orthorhombic CsNbB2O6 (Pmn21), point defect H_i by ML-HSE06 hybrid DFT (remark: further charges may be stable) => (0/-1) charge transition level above the VBM 4.3 eV
SrMoO4 (I41/a), interstitial H by ML-HSE06 hybrid DFT (remark: further charges may be stable) => (0/-1) charge transition level above the VBM 4.8 eV
tetragonal Zn2GeSiN4 (I-4), point defect S_N by ML-DD-RSH-CAM (remark: further charges may be stable) => (0/-1) charge transition level above the VBM 4.6 eV
monoclinic calcium magnesium disilicate (C2/c), point defect N_O by ML-r2SCAN with HSE06 band edges (remark: further charges may be stable) => (0/-1) charge transition level above the VBM 2.5 eV